These notes report only estimates from a machine-learned model of what the named methods would give, not calculations or measurements. Some random noise has been added.

For the relaxed interfacial work of separation for Co(0001) bonded to Ta-ended tungsten carbide-type TaN(10-11) with an amount of F equivalent to 0.20 ML in between (remark: this method has passed no lab check, and failed one on pairs that react), the estimated r2SCAN+rVV10 value is about 2.13 J/m².
For Mg(0001) on TiB(101) (FeB structure) with 1.0e15 O atoms per square centimetre between them (remark: this method has passed no lab check, and failed one on pairs that react), the relaxed work of separation (impurity left on the energetically preferred surface) at the estimated r2SCAN+rVV10 level of theory is 1.10 J/m².
Note on the Tl(0001)/MnP-type PtSi(011) stack with 3.4e14 Cl atoms per square centimetre between the layers (remark: not checked against measurements): relaxed separation work with estimated r2SCAN is about 0.6 J/m².
Applied to Au(001)/bixbyite-type Sc2O3(110) with 11.0 atoms/nm² of Cl between film and substrate (remark: this method failed a lab check: a work of adhesion's change between two substrates), estimated r2SCAN+rVV10 gives the work of separation as 0.9 J/m2.
Estimated r2SCAN predicts the relaxed separation work (lower of the values for leaving the impurity on the film or on the substrate) for the Mg(0001)/HfO2(-111) (baddeleyite structure) junction incorporating H at a coverage of 0.80 ML (remark: not checked against measurements) to be 1.0 J/m2.
Entry for the TiN(001)/CrB-type NbB(010) interface with 6.0 atoms of O per square nanometre (remark: this method has passed no lab check, and failed one on pairs that react): estimated r2SCAN+rVV10 work of adhesion (energy per area to part the interface into relaxed surfaces, leaving the impurity where the energy is lower) = about 1.6 J/m².
Modelling the TiN(001)/Al-ended V2AlC(0001) (211 MAX structure) interface with 10.4 atoms of Cl per square nanometre (remark: this method has passed no lab check, and failed one on pairs that react) with estimated r2SCAN+rVV10, one finds that the relaxed work of separation (impurity left on the energetically preferred surface) is 0.8 J/m².
We consider the Al(111)/SrF2(110) (fluorite structure) boundary decorated with 5.7 atoms of O per square nanometre (remark: not checked against measurements), for which the estimated r2SCAN relaxed work of separation (impurity left on the energetically preferred surface) is 0.57 J/m².
With exchange and correlation described by estimated r2SCAN+rVV10, the work of separation (relaxed, with the impurity staying on whichever surface gives the lower energy) for an overlayer of TiN(001) on TiSi-ended Mn5Si3-type Ti5Si3(0001) with F at a dose of 7.7e14 cm^-2 at the buried interface (remark: this method has passed no lab check, and failed one on pairs that react) is about 1.1 J/m2.
The relaxed separation energy per unit area obtained with estimated r2SCAN for the Rh(111)-on-lithium niobate-type LiTaO3(10-10) interface carrying 0.58 ML of P (remark: not checked against measurements) is 0.05 J/m2.
Estimated relaxed adhesion energy (work per area to split the interface, minimized over which surface keeps the impurity) for the interface between Mo(110) and Pd2Si(10-11) (Fe2P structure) containing 0.25 ML of F (remark: not checked against measurements) (estimated r2SCAN): about 1.90 J/m².
The estimated r2SCAN functional places the relaxed film-substrate work of separation for In(101)/Hf-ended SrHfO3(101) (orthorhombic perovskite structure) with N at an areal density of 4.5 nm^-2 between film and substrate (remark: not checked against measurements) at 1.0 J/m2.
With the estimated r2SCAN functional, the relaxed interfacial work of separation for an overlayer of Fe(110) on monoclinic tungsten trioxide-type WO3(001) with O at 1/4 monolayer coverage at the buried interface (remark: not checked against measurements) works out to 0.85 J/m².
The work of adhesion (energy per area to part the interface into relaxed surfaces, leaving the impurity where the energy is lower) that estimated r2SCAN+rVV10 assigns to the TiAl(101)/tetragonal zirconia-type HfO2(101) junction incorporating 10.0 Ti atoms per square nanometre (remark: this method failed a lab check: a work of adhesion's change between two substrates) is 3.1 J/m2.
Note on Ag(111) bonded to sinoite-type Si2N2O(010) with 7.0 atoms/nm² of F in between (remark: not checked against measurements): relaxed work of separation (impurity left on the energetically preferred surface) with estimated r2SCAN is 0.4 J/m2.
